{"compound": "NaIrAl2", "space_group": "Cmcm", "method": "ML-r²SCAN", "elastic constant (C66) [GPa]": 26.0}
{"compound": "tetragonal SrCa₂ThIr", "space_group": "P4/mmm", "method": "ML-r²SCAN", "elastic constant (C66) [GPa]": 17.8}
{"compound": "triclinic C₁₀H₁₀N₂KO₄RhS₂", "space_group": "P1̄", "method": "ML-r²SCAN+rVV10", "elastic constant (C66) [GPa]": 6.2}
{"compound": "tetragonal SbIn₄Ga", "space_group": "I422", "method": "ML-r²SCAN", "elastic constant (C66) [GPa]": 10.3}
{"compound": "monoclinic AgMg(SO₃)₂", "space_group": "C2/m", "method": "ML-r²SCAN", "elastic constant (C66) [GPa]": 18.5}
{"compound": "triclinic KF₅", "space_group": "P1", "method": "ML-r²SCAN", "elastic constant (C66) [GPa]": 5.9}
{"compound": "monoclinic BeNb₂Hg₂S₅", "space_group": "C2/m", "method": "ML-r²SCAN+rVV10", "elastic constant (C66) [GPa]": 23.4}
{"compound": "orthorhombic YHoC₂", "space_group": "Pna2₁", "method": "ML-r²SCAN", "elastic constant (C66) [GPa]": 49.6}
{"compound": "tetragonal YNb₄O₆", "space_group": "P4/mmm", "method": "ML-r²SCAN", "elastic constant (C66) [GPa]": 99.4}
{"compound": "monoclinic Be₅SeS₄", "space_group": "C2/m", "method": "ML-r²SCAN", "elastic constant (C66) [GPa]": 53.5}
{"compound": "NiPd3Sn4", "space_group": "P2/m", "method": "ML-r²SCAN", "elastic constant (C66) [GPa]": 64.5}
{"compound": "monoclinic Sc₈Ti₃Al₆Cu₂Sn", "space_group": "C2/m", "method": "ML-r²SCAN", "elastic constant (C66) [GPa]": 70.5}